Calculated results with some random noise added

Within approximate r²SCAN, interstitial vanadium diffusion in β-Si₃N₄ (P6₃/m, #176) (+2 charge state, unpaired electrons: 3) is found to have an E_mig along [0 0 1] of 1.27 eV.
Cuᵢ migration in polar orthorhombic HfO₂ (Pca2₁, #29) (+2 charge state, unpaired electrons: 1) was studied in approximate r²SCAN, where its E_mig along [0 0 1] equals 2.04 eV.
Within approximate HSE06, Geᵢ migration in zinc blende CdTe (F-43m, #216) (+2 charge state) is found to have a 3D migration barrier of 0.77 eV.
Coᵢ migration in bulk 2H-WSe₂ (P6₃/mmc, #194) (+1 charge state, unpaired electrons: 2) was studied in approximate r²SCAN, where its migration barrier within the (0 0 1) plane equals 0.3 eV.
Vacancy-mediated boron diffusion on the germanium sublattice in diamond-cubic Ge (Fd-3m, #227) (-1 charge state) was studied in approximate HSE06 (remark: At the lowest form or the saddle a carrier is only weakly bound, and spreads over much of the supercell), where its 3D migration barrier equals 2.72 eV.
Within approximate r²SCAN, Hᵢ migration in cuprite Cu₂O (Pn-3m, #224) (+1 charge state) is found to have a 3D migration barrier of 0.02 eV.
Within approximate HSE06, Ta migration by the vacancy mechanism in GeO2 (P42/mnm) (rutile, on Ge's site, paired with a vacancy of Ge, charge -3) is found to have an E_mig along [0 0 1] of 3.88 eV.
Within approximate HSE06, Brᵢ migration in bulk 2H-MoS₂ (P6₃/mmc, #194) (-1 charge state) (remark: r2SCAN's barrier changed by -0.31 eV from the smaller supercell to the larger, so it may not be converged in the cell's size) is found to have a migration barrier within the (0 0 1) plane of 1.3 eV.
Crᵢ migration in α-quartz SiO₂ (P3₂21, #154) (neutral, unpaired electrons: 4) was studied in approximate r²SCAN, where its E_mig along [0 0 1] equals 0.83 eV.
Zn migration by the interstitial mechanism in BN (F-43m) (zinc-blende, charge 0) was studied in approximate r²SCAN (remark: At the highest saddle the closed shell isn't the lowest electronic state), where its 3D migration barrier equals 4.84 eV.
Mnᵢ migration in rutile TiO₂ (P4₂/mnm, #136) (+3 charge state, unpaired electrons: 4) was studied in approximate r²SCAN, where its E_mig along [0 0 1] equals 0.5 eV.
Within approximate r²SCAN, Heᵢ migration in zinc blende GaP (F-43m, #216) (neutral) is found to have a 3D migration barrier of 1.19 eV.
Within approximate HSE06, Be migration by the interstitial mechanism in HfSiO4 (I41/amd) (zircon-type, charge +2) is found to have an E_mig along [0 0 1] of 0.32 eV.
Within approximate HSE06, Snᵢ migration in diamond-cubic Si (Fd-3m, #227) (neutral) (remark: In r2SCAN a form with the displaced host atom further from the guest, or the host further rearranged, lies up to 0.1 eV below the lowest compact form) is found to have a 3D migration barrier of 0.81 eV.
Niᵢ migration in bixbyite Y₂O₃ (Ia-3, #206) (+2 charge state, unpaired electrons: 2) was studied in approximate r²SCAN, where its 3D migration barrier equals 1.2 eV.
Within approximate r²SCAN, vacancy-mediated tungsten diffusion on the nickel sublattice in fcc Ni (Fm-3m, #225) is found to have a 3D migration barrier of 1.4 eV.
Vacancy-mediated magnesium diffusion on the zinc sublattice in zinc blende ZnTe (F-43m, #216) (-2 charge state) was studied in approximate r²SCAN, where its 3D migration barrier equals 1.51 eV.